Approximate values from a learned model for materials that may not exist (not simulated directly).

Calculations on cubic Ba₂Al₂GePt₂W (F-43m, cubic) with ML-r2SCAN+rVV10 yield an interband part of Im ε(ω) at a photon energy of 2 eV of 15.6.

With ML-r2SCAN, we obtain for orthorhombic MgRhGa₄ (Cmcm, orthorhombic) an interband part of Im ε(ω) at a photon energy of 2 eV of 26.5.